Surrogate-model predictions

With ML-HSE06, we obtain for substitutional tantalum on the tungsten sublattice beside gallium at a tungsten site in 2H-WSe2 [P63/mmc] (remark: shallow levels aren't counted) a 0/-1 thermodynamic level (from VBM) of 0.46 eV.
With surrogate HSE06, we obtain for a single Al atom replacing Sc paired with the O vacancy at nearest-neighbour distance in cubic Sc2O3 [Ia-3] (remark: shallow levels aren't counted) a +2/+1 ionization level above the VBM of 3.82 eV.